Machine-learning estimates, not calculations

[ML-predicted HSE06] C [Fd-3m], one O atom in place of a host C atom and an interstitial K atom side by side: complex binding energy, O_C(0) + K_i(+1) → O_C–K_i(+1) = 1.66 eV